# Machine-learning estimates for real and hypothetical materials

When AlF7Pd [C2/c, no. 15] is calculated with ML-r²SCAN+rVV10, the bulk modulus is 42.8 GPa.
We ran ML-GGA-PBEsol on ReW2 [I4/mmm] and found that its bulk modulus is 341 GPa.
When Ga3PaPd5 [Cmcm, no. 63] is calculated with ML-r²SCAN+rVV10, the bulk modulus is 155 GPa.
We ran ML-r²SCAN on AlGe4La2Pd3 [P-4m2, no. 115] and found that its bulk modulus is 108 GPa.
When La6Sn15Mo2Ir13Pt12 [P-6] is calculated with ML-r²SCAN, the bulk modulus is 161 GPa.
We ran ML-r²SCAN on BaGe2MnRh [I-4m2, no. 119] and found that its bulk modulus is 62 GPa.
We ran ML-r²SCAN+rVV10 on Na2CaZrZnSn4Te9 [P21/c] and found that its bulk modulus is 36.8 GPa.
When LiSn3 [Pm-3m, no. 221] is calculated with ML-r²SCAN+rVV10, the bulk modulus is 47.6 GPa.
When Ca3Co2In3O13 [P63/m, no. 176] is calculated with ML-r²SCAN+U, the bulk modulus is 126 GPa.
When GdKNaNbO5 [P4/nmm, no. 129] is calculated with ML-r²SCAN, the bulk modulus is 84 GPa.
We ran ML-GGA-PBEsol on N8Sc7Y [P4/mmm, no. 123] and found that its bulk modulus is 202 GPa.
We ran ML-r²SCAN on AlGaTi4 [P4/mmm, no. 123] and found that its bulk modulus is 117 GPa.